Estimated by a model fitted to DFT

{"formula": "rutile SnO2", "sg": "P42/mnm", "case": "In on Sn's site next to P on Sn's site", "xc": "ML-predicted HSE06 hybrid DFT", "binding energy (positive if they attract) (In_Sn(0) + P_Sn(+1) → In_Sn–P_Sn(+1)) [eV]": 0.63}
{"formula": "wurtzite AlN", "sg": "P6_3mc", "case": "Fe-for-Al substitution neighboring a Se-for-N substitution", "xc": "ML-predicted HSE06 hybrid DFT", "binding energy (positive if they attract) (Fe_Al(+1) + Se_N(+1) → Fe_Al–Se_N(+2)) [eV]": 0.08}
{"formula": "TiO2", "sg": "I4_1/amd", "case": "migration of the Cr interstitial, anatase, q=+1", "xc": "ML-predicted r2SCAN meta-GGA", "migration barrier [eV]": 0.86}
{"formula": "theta-Al2O3", "case": "Fe-for-Al substitution neighboring a Zn-for-Al substitution", "xc": "surrogate HSE06 hybrid DFT", "binding energy (positive if they attract) (Fe_Al(-1) + Zn_Al(-1) → Fe_Al–Zn_Al(-2)) [eV]": -0.48}